These calculated values have been blurred a little, so none is exact.

For a ZrSeS/MoTeSe van der Waals heterostructure (remark: this method failed a lab check: barrier for holes), we find the approximate r2SCAN+rVV10 with HSE06 band edges valence band offset E_v(MoTeSe) − E_v(ZrSeS) to be 0.61 eV.
Modelling the (H_i + N_i) complex in aluminum nitride (AlN) with approximate HSE06 hybrid DFT, one finds that the (+/0) donor level below the conduction band is about 3.8 eV.
Note that the approximate HSE06 hybrid DFT highest transition-state energy among solute hops for diffusion of N-site P via N vacancies in β-Si3N4 (P63/m, q = +1) (remark: At the highest saddle the closed shell isn't the lowest electronic state) is about 2.87 eV.
For Fe in place of Al, Ga or In at the interface of In0.5Al0.5As on In0.5Ga0.5As(001) (1.44×10¹⁴ per cm²), we find the approximate HSE06 hybrid DFT impurity segregation energy (interface minus bulk In0.5Ga0.5As) to be about 0.0 eV.
For reference, the approximate PBE0 (4+/3+) transition level above the valence band for the (N_O + N_O) complex in magnesium oxide (MgO) (remark: N_O–N_O(+4) may not be converged) is 0.59 eV.
The predicted ΔE_seg (bulk Si → interface) for the Na interstitial at the interface between Ge and the Si(110) substrate (1.59×10¹⁴ per cm²), using approximate HSE06 hybrid DFT, is about -0.35 eV.
The binding energy E_b (positive means attraction) for (F_O–V_O)^{3+} from F_O^{+} + V_O^{2+} that approximate r2SCAN meta-GGA assigns to the (F_O + V_O) complex in cubic In2O3 is -0.6 eV.
For the highest transition-state energy among solute hops for diffusion of Zr-site Ge via Zr vacancies in monoclinic ZrO2 (P21/c, q = -4), the approximate r2SCAN meta-GGA value is about 2.31 eV.
